Surrogate-model predictions for materials that may not exist.

At the ML-r²SCAN+rVV10 with HSE06 band edges level, Au(110) (Fm-3m) on FeGa3(111) (P4_2/mnm), coincidence cell 2 (remark: this method failed a lab check) shows a Schottky barrier to the conduction band of 0.42 eV. According to ML-r2SCAN, the (10-11) surface plane of Mg2NiGa3 [No. 166] has a WF of 3.76 eV. According to ML-r2SCAN, the (111) surface plane of CaPd3O4 [No. 223] has a surface energy σ of 1.52 J m⁻². At the ML-r²SCAN+rVV10 level, amorphous Al69Ti17Te14 oxide (remark: a learned potential made the glass) shows a per-atom formation energy of -2.92 eV per atom. At the ML-r2SCAN level, the (001) surface plane of Y3Se2S [No. 71] shows a WF of 2.55 eV. According to ML-r2SCAN, a neutral O vacancy in Bi3Ti8O17 [C2/m] (O-rich) has a formation energy of 5.02 eV. According to ML-r²SCAN+U, ScZnNbO6 [No. 102] has an effective mass (holes) of 2.30 mₑ. According to ML-DD-r²SCANH with spin-orbit coupling, MgInGeN3 [No. 4] has an estimated band-gap energy of 3.25 eV. According to ML-r²SCAN+rVV10, the single-layer HfS2/In(001) interface has an ideal work of separation (unrelaxed) of 0.45 J m⁻². At the ML-HSE06 level, NaGaO2 [R-3m] shows an E_form of -1.90 eV per atom. At the ML model of a learned potential level, non-crystalline SiO2-TiO2-Y2O3-La2O3 (26.7 mol% TiO2, 10.9 mol% Y2O3 and 10.3 mol% La2O3, balance SiO2) shows a mass density (ρ) of 4.00 g/cm^3. At the ML-r²SCAN with hybrid band edges level, Y0.6Be0.4O1.3 deposited on 4H-SiC (remark: a learned potential made the glass; this method failed a lab check) shows an electron injection barrier of 0.62 eV. According to ML-r²SCAN+rVV10, non-crystalline As39S31Si30 (remark: a learned potential made the glass) has a per-atom formation energy of -0.20 eV per atom. At the ML-r2SCAN level, the (10-1) surface plane of LaWN3 [No. 11] (from the bulk band edges) shows an E_vac − E_VBM of 4.49 eV. According to ML-r²SCAN+rVV10, Na2OsCl6 [No. 139] has an effective mass (holes) of 2.81 mₑ. At the ML-r2SCAN level, non-crystalline Hf0.7La0.3O0.47N0.92 (remark: a learned potential made the glass) shows a zero-frequency dielectric constant of 25.7. At the ML-r2SCAN level, the (103) surface plane of Ba2Y8Zn3Ir5 [No. 139] shows a WF of 2.76 eV. At the ML-r²SCAN+rVV10 level, CuBS2(110) (I-42d) on a LaInO3(100) (Pnma) substrate (remark: this method failed a lab check) shows a work of separation W_sep of 1.18 J m⁻². According to ML-r2SCAN, niobium dissolved at low concentration in Ti [No. 194] has a heat of solution ΔH_sol from the pure element of 0.39 eV. At the ML-r2SCAN level, Zr4Ni7Ga6 [No. 229] shows a shear modulus of 84 GPa. According to ML-r2SCAN, Li2Sr3Sn2 [Immm] has a bulk modulus of 27.6 GPa. At the ML-r²SCAN+rVV10 with HSE06 band edges level, a TiN(001) coating on MgTiO3(0001) shows a Schottky barrier to the conduction band of 0.73 eV. According to an ML model of the study of adsorption in HSE06 (starting from r²SCAN's structures), the (210) surface plane of α-Li2MnSnS4 has a HSE06 ΔE_ads(H) of 0.14 eV. At the ML-r2SCAN level, La3Ga2Sn3 [Cmcm] shows an ωp of 2.21 eV.